compound  symmetry  case  functional  result
Tc2LuO4 (100)  Fd-3m, #227  -  an ML model of the study of adsorption in HSE06 (starting from r²SCAN's structures)  CO adsorption energy (HSE06) -1.66 eV
VCoB3 (010)  Cmcm, #63  -  ML-RPBE  C adsorption energy (RPBE) 2.16 eV
CaMn4Ga4Al4  I4/mmm  (001) surface  ML-r²SCAN  ΔE_NH3* (r2SCAN) -0.91 eV
HfPtGa2 (102)  P42/mmc, #131  -  ML-RPBE  H adsorption energy (RPBE) -0.31 eV
CaGaAlSe4  I-4  (103) surface  an ML model of the study of adsorption in HSE06+D4 (starting from r²SCAN+rVV10's structures)  adsorption energy E_ads of CO calculated using HSE06 with the D4 dispersion correction -0.57 eV
AgAuZnSiS4 (120)  P21/c, #14  -  an ML model of the study of adsorption in HSE06+D4 (starting from r²SCAN's structures)  ΔE_ads of H (HSE06-D4) 0.86 eV
Si3Ag5Zn6 (001)  Immm, #71  -  ML-RPBE  C adsorption energy (RPBE) 3.73 eV
RhZnAl2  P4/mmm  (100) surface  ML-RPBE  H adsorption energy (RPBE) -0.11 eV
Ag7Sb (331)  Fm-3m, #225  -  an ML model of the study of adsorption in HSE06+D4 (starting from r²SCAN+rVV10's structures)  ΔE_ads of H (HSE06-D4) 0.03 eV
InAl2Sb3 (010)  Cc, #9  -  an ML model of the study of adsorption in HSE06 (starting from r²SCAN's structures)  HSE06 ΔE_ads(H) 0.54 eV
CeAu4Si2  Cmmm  (100) surface  ML-RPBE  H adsorption energy (RPBE) -0.05 eV
Li2MnTeO6 (21-30)  P6322, #182  -  ML-RPBE  N adsorption energy (RPBE) 1.84 eV